These calculated values have been blurred a little, so none is exact.

With exchange and correlation described by approximate HSE06, the transition level below conduction band (-2/-3) for the Nb-N pair (Nb$_\text{Hf}$–N$_\text{i}$) in monoclinic HfO$_2$ (remark: Nb_Hf–N_i(-2) can rearrange into a lower defect; Nb_Hf–N_i(-3) can rearrange into a lower defect; Nb_Hf–N_i can rearrange into a lower defect) is about 0.90 eV.
Density functional theory with approximate HSE06 puts the transition level below conduction band (0/-1) for the S-vacancy pair (S$_\text{N}$–V$_\text{Ga}$) in gallium nitride GaN (remark: S_N–v_Ga can rearrange into a lower defect) at about 2.03 eV.
The transition level below conduction band (0/-1) obtained with approximate PBE0 for the Mg-S pair (Mg$_\text{Al}$–S$_\text{N}$) in aluminum nitride AlN (remark: at or just beyond a band edge in HSE06) is 0.03 eV.
In this work, the transition level below conduction band (+2/+1) for the Be-Be pair (Be$_\text{Ga}$–Be$_\text{Ga}$) in beta-Ga$_2$O$_3$ (remark: the host may rearrange around Be_Ga–Be_Ga(+2); the host may rearrange around Be_Ga–Be_Ga(+1)) at the approximate HSE06 level is about 3.5 eV.
Question: For the vacancy-H pair (V$_\text{La}$–H$_\text{i}$) in hexagonal La$_2$O$_3$ (remark: the host may rearrange around v_La–H_i(+1); the host may rearrange around v_La–H_i(0)), what is the transition level below conduction band (+1/0) in approximate HSE06? Answer: 4.50 eV.
The entry for the C-F pair (C$_\text{O}$–F$_\text{O}$) in monoclinic hafnium zirconium oxide HfZrO$_4$ (#7, ordered alloy structure) (remark: the host may rearrange around C_O–F_O(+5)) records the approximate HSE06 transition level below conduction band (+5/+3) as 2.95 eV.
With exchange and correlation described by approximate HSE06, the transition level below conduction band (+1/0) for the F-H pair (F$_\text{i}$–H$_\text{i}$) in cubic calcium fluoride CaF$_2$ (#225) is 9.1 eV.
For Re on Mo's site next to a vacancy of S in 2H-MoS2 (P63/mmc), the transition level below conduction band (+1/0) at the approximate HSE06 level of theory is 1.6 eV.
